Estimates, from a fitted model

For each compound: ML-estimated formation enthalpy per atom [eV per atom]; ML-estimated melting point [K]; ML-estimated highest phonon frequency [cm⁻¹]
YbSeF7 is -2.81 695 710
TmHg3 is -0.42 1078 130
Ag0.61Te0.39 is -0.11 1003 170
TaRh2 is -0.55 2083 250
ordered K1.5Rb0.5SO4 is -2.12 1087 1200
CoH8SeO8 is -1.03 544 3000
CsZrSnF7 is -3.33 837 600
LuBr is -1.50 1431 160
Ba3Sr6W5O24 is -2.91 1767 900
Li3BAs2 is -0.46 1006 930
HfIn1.2Zn1.8 is -0.31 1343 210
orthorhombic Nb2W3O14 (Pna21, No. 33) is -2.41 1520 1100
Co(GaS2)2 is -0.85 1382 430
Cs4HgCl6 is -1.89 738 230
PdCl4 is -0.41 386 430
orthorhombic Sm0.75Tb0.25CoO2.982 (Pnma, No. 62) is -2.62 2011 680